Neural-network predictions for materials that may not exist (not simulated directly):

Calculations on monolayer HfSe₂ in contact with Cr(110) with ML-r²SCAN+rVV10 yield an energy per unit area to separate the interface into unrelaxed slabs of 1.88 J/m².
With ML-r²SCAN+rVV10, we obtain for monolayer arsenene on Pt(100) an energy per unit area to separate the interface into unrelaxed slabs of 2.29 J/m².
With ML-r²SCAN+rVV10, we obtain for monolayer PtTe2 on RhTe2 an energy per unit area to separate the interface into unrelaxed slabs of 0.53 J/m².
Calculations on monolayer SnS2 on IrO2(110) with ML-r²SCAN+rVV10 yield an energy per unit area to separate the interface into unrelaxed slabs of 0.40 J/m².